Machine-learning estimates, not calculations

Calculations on PrHg(111) [Pm-3m]/niobium nitride (10-10) [P-6m2] with surrogate r2SCAN+rVV10 yield an ideal work of separation of 2.2 J m⁻².
With surrogate r2SCAN+rVV10, we obtain for niobium digermanide (10-10) [P6222]/arsenic trisulfide (010) [P21/c] (remark: this method failed a lab check: work of separation) an ideal work of separation of 1.3 J m⁻².
With surrogate r2SCAN+rVV10, we obtain for germanium(100) [Fd-3m]/zinc tin arsenide (110) [I-42d] an ideal work of separation of 1.3 J m⁻².
With surrogate r2SCAN+rVV10, we obtain for calcium stannate (010) [Pnma]/sodium oxide (110) [Fm-3m] an ideal work of separation of 2 J m⁻².
Calculations on LaMg(110) [Pm-3m]/zinc sulfide (110) [F-43m] with surrogate r2SCAN+rVV10 (remark: this method failed a lab check: work of separation) yield an ideal work of separation of 1.8 J m⁻².
Calculations on platinum(100) [Fm-3m]/Sc5Ge3(10-10) [P63/mcm] with surrogate r2SCAN+rVV10 yield an ideal work of separation of 5.3 J m⁻².
Calculations on BaAgP(0001) [P63/mmc]/dysprosium oxytelluride (103) [I4/mmm] with surrogate r2SCAN+rVV10 yield an ideal work of separation of 0.6 J m⁻².
With surrogate r2SCAN+rVV10, we obtain for yttrium tetraboride (100) [P4/mbm]/platinum monogermanide (011) [Pnma] an ideal work of separation of 2.3 J m⁻².
With surrogate r2SCAN+rVV10, we obtain for FeAl3Si2(001) [Pbcn]/tetraindium triselenide (010) [Pnnm] (remark: this method failed a lab check: work of separation) an ideal work of separation of 1 J m⁻².
With surrogate r2SCAN+rVV10, we obtain for LaNi2(100) [Fd-3m]/neodymium aluminate (10-14) [R-3c] (remark: this method failed a lab check: work of separation) an ideal work of separation of 1.8 J m⁻².
With surrogate r2SCAN+rVV10, we obtain for nickel monoaluminide (110) bonded to litharge-structured lead(II) oxide (001) (remark: this method failed a lab check: a work of adhesion's change between two substrates) an ideal work of separation of 0.6 J m⁻².
With surrogate r2SCAN+rVV10, we obtain for Co2FeAl(100) [Fm-3m]/strontium molybdate (001) [I41/a] (remark: this method failed a lab check: work of separation) an ideal work of separation of 1.3 J m⁻².
Calculations on scandium diboride (11-20) [P6/mmm]/tantalum tetratelluride (100) [P4/mcc] with surrogate r2SCAN+rVV10 yield an ideal work of separation of 1.3 J m⁻².
Calculations on KHoS2(10-14) [R-3m]/Cu2HgSiTe4(110) [I-42m] with surrogate r2SCAN+rVV10 yield an ideal work of separation of 0.5 J m⁻².
Calculations on Cmmm Ta5B6(010) on Pm-3m Ni3Si(110) with surrogate r2SCAN+rVV10 yield an ideal work of separation of 5.8 J m⁻².
Calculations on potassium(100) [Im-3m]/magnesium selenide (100) [Fm-3m] with surrogate r2SCAN+rVV10 (remark: this method failed a lab check: work of separation) yield an ideal work of separation of 0.4 J m⁻².
With surrogate r2SCAN+rVV10, we obtain for scandium dodecaboride (100) [Fm-3m]/zinc thioaluminate (100) [Fd-3m] (remark: this method failed a lab check: work of separation) an ideal work of separation of 1.2 J m⁻².
With surrogate r2SCAN+rVV10, we obtain for calcium telluride (100) [Fm-3m]/Y6WO12(01-12) [R-3] an ideal work of separation of 0.9 J m⁻².
With surrogate r2SCAN+rVV10, we obtain for V3B2(100) [P4/mbm]/V8N(100) [P42/mnm] an ideal work of separation of 6.1 J m⁻².
Calculations on nickel(111) [Fm-3m]/bismuth oxide (010) [P21/c] with surrogate r2SCAN+rVV10 (remark: this method failed a lab check: work of separation) yield an ideal work of separation of 1 J m⁻².
Calculations on ZrRh3(110) [Pm-3m]/radium(100) [Im-3m] with surrogate r2SCAN+rVV10 yield an ideal work of separation of 2.4 J m⁻².
With surrogate r2SCAN+rVV10, we obtain for rhenium(0001) bonded to B-type pentoxide-structured tantalum pentoxide (110) (remark: this method failed a lab check: a work of adhesion's change between two substrates) an ideal work of separation of 1.6 J m⁻².
Calculations on sodium(111) [Im-3m]/calcium metaniobate (100) [Pbcn] with surrogate r2SCAN+rVV10 (remark: this method failed a lab check: work of separation) yield an ideal work of separation of 1.2 J m⁻².